{"compound": "BaMg2TiCoN4", "space_group": "P1", "method": "ML-r2SCAN meta-GGA", "vibrational free energy F_vib at T = 200 K [meV/atom]": 52.8}
{"compound": "Ga5Si15Ge15P2N3", "space_group": "C2", "method": "ML-r2SCAN meta-GGA", "vibrational free energy F_vib at T = 200 K [meV/atom]": 37.1}
{"compound": "SrNi₂B₄", "space_group": "Fddd", "method": "ML-r2SCAN meta-GGA", "vibrational free energy F_vib at T = 200 K [meV/atom]": 66.5}
{"compound": "CaMgInAg₆", "space_group": "I4/mmm", "method": "ML-r2SCAN meta-GGA", "vibrational free energy F_vib at T = 200 K [meV/atom]": -16.4}
{"compound": "SrMn₄Ti₈", "space_group": "I4/mmm", "method": "ML-r2SCAN meta-GGA", "vibrational free energy F_vib at T = 200 K [meV/atom]": 13.7}
{"compound": "Pr₂OS₂", "space_group": "Pnma", "method": "ML-r2SCAN meta-GGA", "vibrational free energy F_vib at T = 200 K [meV/atom]": 19.7}
{"compound": "K2PbHgF8", "space_group": "P2/m", "method": "ML-r2SCAN meta-GGA", "vibrational free energy F_vib at T = 200 K [meV/atom]": 14.5}
{"compound": "In₂SiTe₅", "space_group": "Pbam", "method": "ML-r2SCAN meta-GGA", "vibrational free energy F_vib at T = 200 K [meV/atom]": -17.8}
{"compound": "C₈H₁₀BaN₄O₈", "space_group": "P-1", "method": "ML-r2SCAN meta-GGA", "vibrational free energy F_vib at T = 200 K [meV/atom]": 178.6}
{"compound": "SrZnGe", "space_group": "P6₃/mmc", "method": "ML-r2SCAN meta-GGA", "vibrational free energy F_vib at T = 200 K [meV/atom]": -6.4}
{"compound": "Sr4Ti3PtO12", "space_group": "P4/m", "method": "ML-r2SCAN meta-GGA", "vibrational free energy F_vib at T = 200 K [meV/atom]": 48.0}
{"compound": "Sr2MgFeO6", "space_group": "Fm-3m", "method": "ML-r²SCAN+U", "vibrational free energy F_vib at T = 200 K [meV/atom]": 47.7}